# Estimates from a network trained on simulations for materials that may not exist (not first-principles results)

[ML-r2SCAN meta-GGA] Zr4AgZn3 (P4/mmm): enthalpy of formation = -0.23 eV atom⁻¹
[ML-HSE06 + spin-orbit coupling] junction between In0.125Al0.5625Ga0.3125As and In0.6875Al0.3125As0.5P0.5 grown on GaAs(001) (remark: this method failed a lab check): conduction band discontinuity ΔEc (positive if higher in the second layer) = -0.28 eV
[ML-HSE06 hybrid DFT] amorphous Si62Y30Mg8 oxide (remark: a learned potential made the glass): predicted band gap including tail states = 5.77 eV
[ML-r2SCAN+rVV10] amorphous Ge0.57B0.43O1.785 (remark: a learned potential made the glass): Young modulus = 36.8 GPa
[ML-r2SCAN with HSE06 band edges] TeSeO4 (Cc), Cl substitutional on O, in the growth that favours it most (remark: further charges may be stable): formation energy for EF in the middle of the band gap = 1.67 eV
[ML-r2SCAN+rVV10 with HSE06 band edges] I-42m Cu2HgGeS4(110) on I4/mmm Bi2O2Te(101), fit 3: valence band discontinuity ΔEv (positive if higher in the film) = -0.42 eV
[ML-RPBE] Pt5Pd2 (R-3m), (10-11) facet: RPBE-calculated hydrogen adsorption energy ΔE_H* = -0.40 eV
[ML-r2SCAN+rVV10 with HSE06 band edges] I4/m Zr5Te4(110) on Fm-3m MgO(100) (remark: this method failed a lab check): Schottky barrier height for electrons = 2.65 eV
[ML-r2SCAN meta-GGA] sodium bismuthate (Pnna): ε∞ (r2SCAN) = 4.68
[ML-r2SCAN+rVV10] Ag (001) bonded to Ti-terminated TiB2 (0001) (aluminium diboride structure) (remark: this method failed a lab check): work of separation (WoS) = 3.33 J/m^2
[ML-r2SCAN meta-GGA] In3N (P3m1), (0001) facet: surface energy σ = 0.29 J/m^2
[ML-r2SCAN+rVV10] monolayer BiOI in contact with CoSi2 (110): work of adhesion W_adh for rigid separation = 0.32 J/m^2
[ML-r2SCAN+rVV10] Ca4Se3Cl2 (C2/m): predicted Eg = 3.00 eV
[ML-r2SCAN+rVV10 with HSE06 band edges] C2/c YNbO4(010) on F-43m GaAs(100): valence band discontinuity ΔEv (positive if higher in the film) = -4.36 eV
[ML-r2SCAN with HSE06 band edges] Ta2Ni on AlGaN2(10-10) (remark: this method failed a lab check): Schottky barrier height for electrons = 1.54 eV
[ML-r2SCAN meta-GGA] RhSb/Si (100) contact, with In segregated at the interface: interface energy per unit area = 0.36 J/m^2
[ML-r2SCAN+rVV10] germanium (P63/mmc), dilute F substitutional: impurity solution energy relative to its pure element = 0.66 eV
[ML-r2SCAN+rVV10] amorphous Te0.85Nb0.15O2.075 (remark: a learned potential made the glass): density ρ = 5.44 g/cm3
[ML-r2SCAN meta-GGA] RbOCl·Cl2O (Cmc21) (remark: without LO-TO splitting): highest phonon wavenumber at q = 0 (without LO–TO splitting) = 1105 cm-1
[ML-r2SCAN meta-GGA] Y3Mg2ZnN3 (Cmmm): G = 73 GPa
[ML-r2SCAN meta-GGA] MgP2 (P21/c), neutral P vacancy, P-rich: formation energy = 2.18 eV
[ML-r2SCAN+rVV10 with HSE06 band edges] Ir (001) bonded to YF3 (001) (β-YF3 structure): Schottky barrier height for electrons = 4.98 eV
[ML-r2SCAN meta-GGA] Li4Ni2GeP4S13 (P312): enthalpy of formation = -0.70 eV atom⁻¹
[ML-r2SCAN+U] MnAl2TeO8 (Cmmm): enthalpy of formation = -2.28 eV atom⁻¹
[ML-r2SCAN meta-GGA] terbium oxyselenide (P-3m1): static dielectric constant κ = 13.3
[ML-HSE06 hybrid DFT] Ba2ZnAsP (Cmc21), (130) facet, from the bulk band edges: IP = 3.01 eV
[ML-r2SCAN+rVV10] monolayer WSi2N4 in contact with AuAl2 (111): work of adhesion W_adh for rigid separation = 0.30 J/m^2
[ML-r2SCAN meta-GGA] amorphous Co78La13Ti9 oxide (remark: a learned potential made the glass): εs = 16.8
[ML-r2SCAN+rVV10] tetragonal BaSrTi2O6 (100) [perovskite (110)] grown on cubic Ge (110) (remark: this method failed a lab check): work of interfacial separation = 1.22 J/m^2
[an ML model of the study of adsorption in HSE06 (starting from r2SCAN's structures)] Tl2S3 (Fddd), (010) surface: HSE06-calculated oxygen adsorption energy ΔE_O = 2.01 eV
[ML-r2SCAN+U+rVV10] P2W2O11 (P-1), (1-10) facet: IP = 8.89 eV
[ML-r2SCAN meta-GGA] LaRh3/ZnS (001) contact: interface energy per unit area = -0.77 J/m^2